Rough figures, taken from calculations and perturbed at random.

The short answer is that the approximate DFT-r2SCAN migration barrier in the (0 0 1) plane for Mg migration by the interstitial mechanism in MoS2 (P63/mmc, bulk 2H, charge +2) is about 1.30 eV.
If you need the barrier height for holes going from PbTiO3 to K0.5Na0.5NbO3 for PbTiO3/K0.5Na0.5NbO3, (001) orientation, at the in-plane lattice constant of KNbO3, approximate dielectric-dependent hybrid + SOC gives 0.91 eV.
For the Ge/Si(110) heterostructure with an interfacial Ge or Si atom replaced by Mg (1.59×10¹⁴ per cm²), the segregation energy relative to bulk silicon at the approximate DFT-HSE06 level of theory is about -1.0 eV.
We consider Si on Hf's site next to Zr on Hf's site in monoclinic HfO2 (P21/c), for which the approximate DFT-HSE06 binding energy (neutral pair from neutral constituents, positive means attraction) is 0.1 eV.
System: the Si0.75Ge0.25/Si(110) heterojunction with Cu incorporated interstitially at the interface (1.19×10¹⁴ per cm²) (remark: the alloy is an ordered stand-in); functional: approximate DFT-r2SCAN; segregation energy relative to bulk silicon: about 0.0 eV.
The approximate r2SCAN with HSE06 band edges result for the hole Schottky barrier of the interface between Zr5Pb3 and diamond (110) (remark: this method failed its lab check) is 1.40 eV.
At the approximate r2SCAN (Ansatz, on a learned potential's structure, mesh ang: 32) level, the mean segregation energy ΔE_seg per point defect for the Cu Σ19(331) grain boundary co-doped with O in interstitial position 1 and S on the tight Cu site is about -0.72 eV.
Entry for In on Ga's site next to Ti on Ga's site in beta-Ga2O3 (C2/m): approximate DFT-HSE06 binding energy (Fermi energy at the conduction band edge, positive means attraction) = about -0.18 eV.
Next is the Si0.5Ge0.5/amorphous Ti0.50(Si,Ge)0.50 interface (sample 13) with Sn in place of Si at site 1 of layer 4 (neighboring atoms: 2 Ge and 2 Si), where approximate r2SCAN (Ansatz, on VASP's structure, k points: 4, spin orbit: False) puts the change in electron barrier height (ΔΦB,n) at about -0.02 eV.
The dopant segregation energy referenced to the bulk that approximate r2SCAN (VASP, relaxed, k points: 6) assigns to the boron impurity occupying silicon site 2 in plane 5, surrounded by 4 Si, at an amorphous Ti0.50Si0.50 contact on silicon (sample 20) is about -0.40 eV.
What does approximate DFT-HSE06 give for the impurity segregation energy (interface minus bulk Al0.25Ga0.75N) of O in place of N at the interface of Al0.25Ga0.75N on GaN(0001) (2.85×10¹⁴ per cm²)? 0.00 eV.
If you need the metastable (+1/+2) thermodynamic transition level below the conduction band edge for the Hf-Sc pair (Hf_{Zr}–Sc_{Zr}) in monoclinic zirconia, approximate DFT-HSE06 gives 4.78 eV.
For the Q (diffusion) for vanadium migration by the vacancy mechanism in W (Im-3m, bcc, on W's site, paired with a vacancy of W), the approximate DFT-r2SCAN value is about 5.8 eV.
In this work, the (0/+1) thermodynamic transition level above the valence band edge for Nb on Sn's site next to a vacancy of Sn in rutile SnO2 (P42/mnm) (remark: Nb_Sn–v_Sn(+1) can rearrange into a lower defect; the host may rearrange around Nb_Sn–v_Sn(+1); the host may rearrange around Nb_Sn–v_Sn(0); Nb_Sn–v_Sn can rearrange into a lower defect) at the approximate DFT-HSE06 level is 1.5 eV.
Approximate r2SCAN+rVV10 with HSE06 band edges barrier height for holes going from SnSe2 to BiOBr for a vertical BiOBr/SnSe2 heterostructure of monolayers (remark: this method failed a lab check: barrier for holes): about 1.20 eV.
If you need the (0/+1) thermodynamic transition level above the valence band edge for the Be-Sn pair (Be_{Ga}–Sn_{Ga}) in β-gallium oxide, approximate DFT-r2SCAN gives 0.26 eV.
The value we adopt for the approximate DFT-HSE06 metastable (0/+1) thermodynamic transition level above the valence band edge of the vacancy-H pair (Va_{O}–H_{i}) in monoclinic hafnium oxide (remark: the atom fills the vacancy) is 5.68 eV.
The short answer is that the approximate DFT-r2SCAN Em (3D) for interstitial Ti (Ti_{i}) diffusion in zinc-blende gallium phosphide (F-43m, no. 216, +1 charge state, unpaired electrons: 3) is about 1.5 eV.
